* Y6LiTe2 [P-62m]: ML-r²SCAN ωp 1.85 eV
* FrRu2P2 [P4/nmm], (103) surface: ML-RPBE adsorption energy of atomic nitrogen at the GGA-RPBE level 0.03 eV
* triclinic Ca2LaZrAg12 [P-1]: ML-r²SCAN predicted band gap 0.00 eV
* a-Si0.81B0.19O1.607N0.199: ML-r2SCAN with HSE06's shift (remark: a learned potential made the glass; this method failed a lab check) predicted Tauc-plot optical bandgap 6.42 eV
* beta-SrAl2O4 [P6_322]: ML-HSE predicted band gap 5.52 eV
* a-(SiO2)0.64(BaO)0.29(ZrO2)0.07: ML-r²SCAN (remark: a learned potential made the glass) static relative permittivity 8.5
* tetragonal Ba5Hf3PCl19 [P4/mmm]: ML-r2SCAN+rVV10 mh 2.43 m₀
* orthorhombic Pd2TlPb3 [Fmm2], (001) surface plane: ML-r²SCAN γ_surf 0.47 J/m²
* monoclinic C10H15NO2S [P2_1]: ML-r2SCAN+rVV10 shear modulus 5.4 GPa
* ZnMgSe (Zn fraction 0.875)/In0.625Ga0.375As0.25P0.75 heterostructure on a (001) GaAs substrate: ML-HSE06 + spin-orbit coupling (remark: this method failed a lab check) valence band offset ΔEv (positive if lower in In0.625Ga0.375As0.25P0.75) -0.74 eV
* Al(111) on MgTiO3(10−14) (ilmenite structure): ML-r2SCAN+rVV10 with HSE06 band edges n-SBH 0.75 eV
* Cu3Au(111) on SnO2-ended BaSnO3(001) (cubic perovskite structure): ML-r2SCAN+rVV10 (remark: this method failed a lab check) interface separation energy 1.48 J/m²
* monoclinic Ca3PbS4 [Cc]: ML-r²SCAN r2SCAN high-frequency relative permittivity 6.21
* I-42d CuGaSe2(110)/Pm-3m VIr3(110): ML-r2SCAN+rVV10 (remark: this method failed a lab check) work of separation per unit area 2.88 J/m²
* β-Ga2O3(-201) covered by Nb4N5: ML-r²SCAN energy per unit interface area 0.08 J/m²
* Im-3m V(100) contact on P6_3mc GaN(11-20): ML-r2SCAN+rVV10 with HSE06 band edges (remark: this method failed a lab check) n-SBH 0.84 eV